Estimated by a model fitted to DFT

ML-predicted r2SCAN+rVV10 run on film of cubic ZrB12(110) on rhombohedral RbErO2(10-14) (remark: this method failed a lab check: work of separation) finished: work of separation = 1.63 J/m²
ML-predicted r2SCAN+rVV10 run on P6222 TaGe2(0001) on Pnma BaCu2Se2(001) (remark: this method failed a lab check: work of separation) finished: work of separation = 1.87 J/m²